Estimates for ideal, clean interfaces

crystal, theory, remark, interfacial work of separation [J/m²]
La2O2Se (01-11) with a HfRu (111) overlayer, ML-estimated r²SCAN+rVV10, this method failed a lab check: work of separation, 1.82